Surrogate-model predictions

When a WC(11-20) (P-6m2)/Ta6S(100) (C2/c) stack is calculated with ML-estimated r2SCAN+rVV10, the ideal work of separation is 4.3 J/m^2.
We ran ML-estimated r2SCAN+rVV10 on I4/mmm TaNi2(001) on I4/mmm Bi2O2Te(101) (remark: this method failed a lab check: work of separation) and found that its ideal work of separation is 1.9 J/m^2.
When an YPd3(111) (Pm-3m)/CaCO3(0001) (R-3c) stack is calculated with ML-estimated r2SCAN+rVV10 (remark: this method failed a lab check: work of separation), the ideal work of separation is 0.8 J/m^2.
When C2/c Nb2O5(100) on C2/c LiTa3O8(110) is calculated with ML-estimated r2SCAN+rVV10, the ideal work of separation is 0.4 J/m^2.
When the β-silicon nitride-structured Si3N4(10−10)–Na(110) interface is calculated with ML-estimated r2SCAN+rVV10 (remark: this method failed its lab check), the ideal work of separation is 1.2 J/m^2.
We ran ML-estimated r2SCAN+rVV10 on a Ni2Si(101) (Pnma)/Sb2Te3(0001) (R-3m) stack (remark: this method failed a lab check: work of separation) and found that its ideal work of separation is 1.3 J/m^2.
We ran ML-estimated r2SCAN+rVV10 on a ZrW2(110) (Fd-3m)/YFeO3(100) (Pnma) stack (remark: this method failed a lab check: work of separation) and found that its ideal work of separation is 3.3 J/m^2.
We ran ML-estimated r2SCAN+rVV10 on Pm-3m ScPt3(100) on Pm-3m CsPbBr3(100) (remark: this method failed a lab check: work of separation) and found that its ideal work of separation is 1.4 J/m^2.